Approximate values from a learned model for materials that may not exist (not simulated directly).

## ScY₅N₆ (C2/m, #12), O at the N position (O_N), in the growth that favours it most
ML-r2SCAN with HSE06 band edges results
remark: further charges may be stable
formation energy (EF = Eg/2): -1.31 eV

## SnO (Pmn2₁, #31), In at the Sn position (In_Sn)
an ML model of the study of a defect (r2SCAN+rVV10, against HSE06's band edges, with one trapped carrier's self-interaction removed) results
remark: further charges may be stable
formation energy of the defect with the Fermi level at mid-gap, under growth conditions that favour it: 0.78 eV

## KSbN₂ (R3̄m, #166), Sb vacancy (V_Sb), in the growth that favours it most
ML-r2SCAN+rVV10 with HSE06 band edges results
remark: further charges may be stable
formation energy (EF = Eg/2): 5.31 eV

## Al₂Ge₂O₇ (C2/c, #15), H interstitial (Hᵢ)
an ML model of the study of a defect (r2SCAN, against HSE06's band edges) results
remark: further charges may be stable
formation energy of the defect with the Fermi level at mid-gap, under growth conditions that favour it: 0.42 eV

## AgInSe2 (I-42d), Si on In's site, in the growth that favours it most
ML-r2SCAN+rVV10 with HSE06 band edges results
remark: further charges may be stable
formation energy (EF = Eg/2): 0.27 eV

## NiSi₆₄ (R3̄m, #166), P at the Si position (P_Si)
an ML model of the study of a defect (r2SCAN, against HSE06's band edges) results
remark: further charges may be stable
formation energy of the defect with the Fermi level at mid-gap, under growth conditions that favour it: 0.38 eV

## ErNaO₂ (C2/c, #15), F at the O position (F_O), in the growth that favours it most
ML-r2SCAN with HSE06 band edges results
remark: further charges may be stable
formation energy (EF = Eg/2): -0.35 eV

## Sr2Zn2As3 (C2/m), interstitial H, in the growth that favours it most
ML-r2SCAN with HSE06 band edges results
remark: further charges may be stable
formation energy (EF = Eg/2): 1.31 eV

## PbSr₃S₄ (R3̄m, #166), P at the S position (P_S)
an ML model of the study of a defect (r2SCAN, against HSE06's band edges, with one trapped carrier's self-interaction removed) results
remark: further charges may be stable
formation energy of the defect with the Fermi level at mid-gap, under growth conditions that favour it: 0.91 eV

## cation-ordered orthorhombic TiZnN₂, Li at the Zn position (Li_Zn)
an ML model of the study of a defect (r2SCAN, against HSE06's band edges, with one trapped carrier's self-interaction removed) results
remark: further charges may be stable
formation energy of the defect with the Fermi level at mid-gap, under growth conditions that favour it: 0.97 eV

## AlZn₂CuS₄ (Pc, #7), Al vacancy (V_Al)
an ML model of the study of a defect (r2SCAN, against HSE06's band edges) results
remark: further charges may be stable
formation energy of the defect with the Fermi level at mid-gap, under growth conditions that favour it: 1.53 eV

## Ga₄Y₂Sr₆O₁₅ (C2, #5), Zr at the Y position (Zr_Y), in the growth that favours it most
ML-r2SCAN with HSE06 band edges results
remark: further charges may be stable
formation energy (EF = Eg/2): -0.57 eV

## PtTi₃Ca₃SrO₁₂ (R3, #146), Sr self-interstitial (Srᵢ), in the growth that favours it most
ML-r2SCAN with HSE06 band edges results
remark: further charges may be stable
formation energy (EF = Eg/2): 5.87 eV

## Al₂ZnTe₃Se (P1, #1), P interstitial (Pᵢ), in the growth that favours it most
ML-r2SCAN+rVV10 with HSE06 band edges results
remark: further charges may be stable
formation energy (EF = Eg/2): 2.45 eV

## Sc₂ZnSe₄ (Pnma, #62), H interstitial (Hᵢ)
an ML model of the study of a defect (r2SCAN+rVV10, against HSE06's band edges) results
remark: further charges may be stable
formation energy of the defect with the Fermi level at mid-gap, under growth conditions that favour it: 1.75 eV

## SiC (F4̄3m, #216), Ta at the Si position (Ta_Si), in the growth that favours it most
ML-r2SCAN with HSE06 band edges results
remark: further charges may be stable
formation energy (EF = Eg/2): 2.59 eV